# Neural-network predictions for materials that may not exist (not simulated directly)

We ran ML-r2SCAN+rVV10 on Nb(110) on N-ended MoN(11−20) (δ-MoN structure) (remark: this method failed a lab check) and found that its interfacial work of separation is 4.17 J m-2. When a (0001)-oriented rhombohedral Pt3K4O8 surface (space group R-3m, rhombohedral) is calculated with ML-r²SCAN, the E_vac − E_VBM is 1.38 eV.